{"compound": "P-3m1 MgCl2(0001) on F-43m CdS(110)", "method": "ML-r2SCAN+rVV10 with HSE06 band edges", "band offset VBM(MgCl₂) − VBM(CdS) [eV]": -2.46}